Estimated by a model fitted to DFT

At the estimated r2SCAN+rVV10 level, WTe<sub>2</sub>(001) (Pmn2<sub>1</sub>) grown on MgTi<sub>2</sub>O<sub>5</sub>(001) (Cmcm) (remark: this method failed a lab check: work of separation) shows an interface separation energy of 0.3 J/m^2.
According to estimated r2SCAN+rVV10, SrHg(110) (Pm-3m) grown on MgF<sub>2</sub>(100) (P4<sub>2</sub>/mnm) (remark: this method failed a lab check: work of separation) has an interface separation energy of 0.52 J/m^2.
According to estimated r2SCAN+rVV10, CuRhO<sub>2</sub>(10-11) (R-3m) grown on CsAu(100) (Pm-3m) has an interface separation energy of 1.39 J/m^2.
At the estimated r2SCAN+rVV10 level, Y<sub>4</sub>C<sub>5</sub>(010) (Pbam) grown on FePd(001) (P4/mmm) shows an interface separation energy of 3.8 J/m^2.
At the estimated r2SCAN+rVV10 level, the interface between Sr(111) and N-ended TaN(0001) (tungsten carbide type) (remark: this method has passed no lab check, and failed one on pairs that react) shows a work of interfacial separation per unit area of 3.58 J/m^2.
At the estimated r2SCAN+rVV10 level, Cu(111) (Fm-3m) grown on Nb(111) (Im-3m) shows an interface separation energy of 3.27 J/m^2.
According to estimated r2SCAN+rVV10, Ag(100) (Fm-3m) grown on LaTe(100) (Fm-3m) has an interface separation energy of 1.19 J/m^2.
According to estimated r2SCAN+rVV10, LaRh<sub>2</sub>(111) (Fd-3m) grown on SiS<sub>2</sub>(100) (Ibam) (remark: this method failed a lab check: work of separation) has an interface separation energy of 1.94 J/m^2.
According to estimated r2SCAN+rVV10, ScPt(111) (Pm-3m) grown on SrPd<sub>2</sub>(100) (Fd-3m) has an interface separation energy of 2.49 J/m^2.
According to estimated r2SCAN+rVV10, Ia-3 Dy2O3(110) on P-43m Cu3VSe4(110) has an interface separation energy of 0.93 J/m^2.
According to estimated r2SCAN+rVV10, Fe<sub>2</sub>B(001) (I4/mcm) grown on NdN(100) (Fm-3m) (remark: this method failed a lab check: work of separation) has an interface separation energy of 3.41 J/m^2.
At the estimated r2SCAN+rVV10 level, YP(100) (Fm-3m) grown on NdCd(110) (Pm-3m) shows an interface separation energy of 1.39 J/m^2.
At the estimated r2SCAN+rVV10 level, P63/mmc Ti2AlN(0001) on Cmcm Ca3VN3(010) (remark: this method failed a lab check: work of separation) shows an interface separation energy of 2.08 J/m^2.
At the estimated r2SCAN+rVV10 level, Fm-3m Co(110) on P4/mmm MnIr(110) shows an interface separation energy of 4.57 J/m^2.
According to estimated r2SCAN+rVV10, Fm-3m TiC(100) on C2/c Bi2Se3O10(110) (remark: this method failed a lab check: work of separation) has an interface separation energy of 1.04 J/m^2.
At the estimated r2SCAN+rVV10 level, V<sub>3</sub>Sn(100) (Pm-3n) grown on MgAu(110) (Pm-3m) shows an interface separation energy of 2.14 J/m^2.
At the estimated r2SCAN+rVV10 level, ZrO<sub>2</sub>(110) (Pca2<sub>1</sub>) grown on OsP<sub>2</sub>(010) (Pnnm) shows an interface separation energy of 1.36 J/m^2.
At the estimated r2SCAN+rVV10 level, CuGaSe<sub>2</sub>(110) (I-42d) grown on CaS(100) (Fm-3m) shows an interface separation energy of 0.56 J/m^2.
According to estimated r2SCAN+rVV10, Ti<sub>2</sub>GaC(0001) (P6<sub>3</sub>/mmc) grown on FeSn(10-10) (P6/mmm) has an interface separation energy of 3.38 J/m^2.
At the estimated r2SCAN+rVV10 level, InS(010) (Pnnm) grown on AlInAs<sub>2</sub>(100) (P-4m2) [zincblende (110)] shows an interface separation energy of 1.32 J/m^2.
At the estimated r2SCAN+rVV10 level, PtTe<sub>2</sub>(0001) (P-3m1) grown on Ba<sub>2</sub>HfS<sub>4</sub>(001) (I4/mmm) (remark: this method failed a lab check: work of separation) shows an interface separation energy of 0.39 J/m^2.
According to estimated r2SCAN+rVV10, Gd<sub>2</sub>BiO<sub>2</sub>(001) (I4/mmm) grown on TiGa<sub>3</sub>(001) (I4/mmm) has an interface separation energy of 2.51 J/m^2.
At the estimated r2SCAN+rVV10 level, P-4m2 CdZnTe2(100) [zincblende (110)] on P6222 CrSi2(10-10) shows an interface separation energy of 1.53 J/m^2.
According to estimated r2SCAN+rVV10, Fd-3m LaRu2(111) on Fm-3m CaS(100) (remark: this method failed a lab check: work of separation) has an interface separation energy of 1 J/m^2.
According to estimated r2SCAN+rVV10, TaIr<sub>3</sub>(111) (Pm-3m) grown on CaMg<sub>2</sub>N<sub>2</sub>(0001) (P-3m1) (remark: this method failed a lab check: work of separation) has an interface separation energy of 2 J/m^2.
At the estimated r2SCAN+rVV10 level, the interface between Re(0001) and Sr-ended cubic perovskite-type SrMoO<sub>3</sub>(001) (remark: this method has passed no lab check, and failed one on pairs that react) shows a work of interfacial separation per unit area of 1.33 J/m^2.
According to estimated r2SCAN+rVV10, Cu(110) (Fm-3m) grown on ThRh<sub>3</sub>(100) (Pm-3m) has an interface separation energy of 3.75 J/m^2.
At the estimated r2SCAN+rVV10 level, Au(111) (Fm-3m) grown on HfSi(001) (Pnma) shows an interface separation energy of 2.89 J/m^2.
At the estimated r2SCAN+rVV10 level, Er(0001) (P6<sub>3</sub>/mmc) grown on Yb(110) (Fm-3m) shows an interface separation energy of 1.87 J/m^2.
According to estimated r2SCAN+rVV10, ScN(100) (Fm-3m) grown on ZnO(0001)A (P6<sub>3</sub>mc) has an interface separation energy of 2.04 J/m^2.
At the estimated r2SCAN+rVV10 level, Pm-3m Ni3Si(100) on Pm-3m ScRh3(110) shows an interface separation energy of 4.29 J/m^2.
According to estimated r2SCAN+rVV10, P-3m1 NiTe2(0001) on P21/m TaSe3(001) has an interface separation energy of 0.38 J/m^2.